Q: What does ML-r²SCAN+rVV10 with HSE06 band edges give for the Pnma LaInO3 (001)/Pca21 PtGeSe (010) heterointerface?
A: The valence offset (film less substrate) is -1.68 eV.

Task: estimate the ML-HSE06 with spin–orbit coupling result for AlSb/AlP0.25Sb0.75 on InAs(001) (remark: this method failed a lab check).
Answer: electron barrier from the first layer into the second -0.30 eV

Q: What does ML-r²SCAN with HSE06's shift give for a-Al0.66Sc0.28Ba0.06O1.47 (remark: a learned potential made the glass; this method failed a lab check)?
A: The predicted Tauc gap is 5.83 eV.

Q: What does ML-r²SCAN+rVV10 give for amorphous Hf49Al34Zr9Sc8 oxide (remark: a learned potential made the glass)?
A: The Young's modulus is 151 GPa.

Task: estimate the ML-r²SCAN result for Al15Si8SbSe8 in #5 (at a temperature of 300 K).
Answer: isotopically pure lattice thermal conductivity 13.5 W/(m K)

Q: What does ML-r²SCAN+rVV10 give for a-Sn0.5Ge0.27In0.23O1.885 (remark: a learned potential made the glass)?
A: The density is 6.10 g/cm³.

Q: What does ML-r²SCAN+rVV10 give for Ge4Se3Te in P-1 (remark: without LO-TO splitting)?
A: The top optical phonon is 225 cm⁻¹.

Q: What does ML-DD-RSH-CAM give for O on P's site in MgBe8P6 in P2/m (remark: further charges may be stable)?
A: The transition level above valence band (0/-1) is 1.52 eV.

Task: estimate the ML-r²SCAN with hybrid band edges result for the GaN/Ba0.6Yb0.4O1.2 interface (remark: a learned potential made the glass; this method failed a lab check).
Answer: electron barrier 1.17 eV

Task: estimate the ML-r²SCAN+U result for SbPt3Co4O12 in #204.
Answer: predicted band gap 0.00 eV

Q: What does ML-r²SCAN give for Mn9Pd23 in #123?
A: The predicted band gap is 0.00 eV.

Task: estimate the ML-r²SCAN+rVV10 result for Mg10Cd4PuS16 in #199.
Answer: static permittivity 9.5